# Learned estimates of DFT results (not simulated directly)

| formula | space group | method | remark | result |
|---|---|---|---|---|
| Ca-Hf-Ag-Sn compound Ca6Hf2AgSn2 | R3m | ML-r²SCAN | - | intraband plasma frequency 1.76 eV |
| amorphous Mg39Al33Si24Ti4 oxide | - | ML-r²SCAN | a learned potential made the glass | form. energy -3.00 eV/atom |